| Compound | Symmetry | Method | Largest piezoelectric shear constant d [pC/N] |
|---|---|---|---|
| monoclinic O8Ra2Si3 | No. 4 | ML-DFT (r2SCAN) | 2.49 |
| triclinic Co3MnS7Sb2 | No. 1 | ML-r²SCAN+rVV10 and r²SCAN | 8.9 |